H22OOsTe16 (space group P6_3/m, No. 176); ML-r2SCAN+rVV10; hole mass: 2.34 m_e
AlCs2KSb2 (space group Ibam, No. 72); ML-r2SCAN+rVV10; hole mass: 1.25 m_e
Cs3AcBi2Se6 (space group C2/m); ML-r2SCAN+rVV10; hole mass: 1.68 m_e
Ag2BiLaS4 (space group P2/m, No. 10); ML-r2SCAN; hole mass: 0.40 m_e
Cu2GdMoO4 (space group P-3m1, No. 164); ML-r2SCAN; hole mass: 3.9 m_e
Li2PrI5 (space group Pnma); ML-r2SCAN+rVV10; hole mass: 1.47 m_e
H6Li4Ru (space group R-3c, No. 167); ML-r2SCAN; hole mass: 9.4 m_e
F3Ni2O2 (space group C2/c, No. 15); ML-r2SCAN; hole mass: 5.0 m_e
C10H8N4O2 (space group P21/c); ML-r2SCAN+rVV10; hole mass: 5.4 m_e
CNRb (space group Cm, No. 8); ML-r2SCAN; hole mass: 7.3 m_e
Mg2MoO6Se (space group P2_13, No. 198); ML-r2SCAN; hole mass: 17.9 m_e
La2Mg3N4 (space group R-3m, No. 166); ML-r2SCAN; hole mass: 1.13 m_e